Neural-network predictions for possibly hypothetical materials (not calculations)

At the ML-HSE06+SOC level, AlP/GaAs0.625Sb0.375 on GaAs0.9375P0.0625(001) (remark: this method failed a lab check) shows a valence band offset of AlP with respect to GaAs0.625Sb0.375 of -1.53 eV.
According to ML-HSE06, Sn4Ge4SeS7 (Pm) has a predicted VBM–CBM gap of 1.23 eV.